MgF₂ (magnesium fluoride) (space group P4₂/mnm, #136), (100)-oriented surface, from the bulk band edges by ML-r²SCAN → ionization potential (IP) 10.39 eV
LaZnInSe₃ (space group P2₁/m, #11), (101)-oriented surface, from the bulk band edges by ML-HSE06 → ionization potential (IP) 5.04 eV
Ba₂Sr₉Ca₄O₁₅ (space group P2₁3, #198), (210)-oriented surface, from the bulk band edges by ML-r²SCAN → ionization potential (IP) 3.65 eV
BaZnF₄ (barium zinc fluoride) (space group I4₁/a, #88), (112)-oriented surface, from the bulk band edges by ML-r²SCAN → ionization potential (IP) 8.45 eV
Ag₂AsSe₃ (space group P2₁/c, #14), (10-1)-oriented surface, from the bulk band edges by ML-r²SCAN → ionization potential (IP) 5.37 eV
Ca₂MgGe₂O₇ (space group P-42₁m, #113), (100)-oriented surface, from the bulk band edges by ML-r²SCAN → ionization potential (IP) 7.78 eV
CsAlCl₃ (space group R-3m, #166), (10-14)-oriented surface, from the bulk band edges by ML-r²SCAN → ionization potential (IP) 6.15 eV
K₂TeO₄ (potassium tellurate) (space group Pnma, #62), (001)-oriented surface, from the bulk band edges by ML-r²SCAN → ionization potential (IP) 6.19 eV
KCuTiSe₂S (space group P2₁/m, #11), (001)-oriented surface, from the bulk band edges by ML-r²SCAN → ionization potential (IP) 3.19 eV
MgFeF6 (space group R-3), (10-11) surface, from the bulk band edges by ML-HSE06 → ionization potential (IP) 11.05 eV
CsBa₃TaO₆ (space group R-3c, #167), (01-12)-oriented surface, from the bulk band edges by ML-r²SCAN → ionization potential (IP) 2.64 eV
Sr2HgCrO6 (space group P-1), (001) surface, from the bulk band edges by ML-r2SCAN+rVV10 → ionization potential (IP) 5.73 eV
P₁₄H₂₈CoN₂Se₁₂ (space group P-1, #2), (100)-oriented surface, from the bulk band edges by ML-HSE06 → ionization potential (IP) 5.75 eV
Sr6YRh(BO3)6 (space group R-3), (10-10) surface, from the bulk band edges by ML-r²SCAN → ionization potential (IP) 5.26 eV
ZrMoO5 (space group P4/nmm), (103) surface, from the bulk band edges by ML-HSE06 → ionization potential (IP) 8.81 eV
Th₂ZrO₆ (space group Immm, #71), (010)-oriented surface, from the bulk band edges by ML-r²SCAN → ionization potential (IP) 6.82 eV